Estimates for ideal, clean interfaces

Q: What does estimated r²SCAN+rVV10 give for cubic RbH (110) with a W5Si3-type V5Si3 (110) overlayer (remark: this method failed a lab check: work of separation)?
A: The work of separation (WoS) is 0.95 J/m2.

Task: estimate the estimated r²SCAN+rVV10 result for orthorhombic MgGeN2 (100) with an antifluorite Rh2P (111) overlayer (remark: this method failed a lab check: work of separation).
Answer: work of separation (WoS) 1.96 J/m2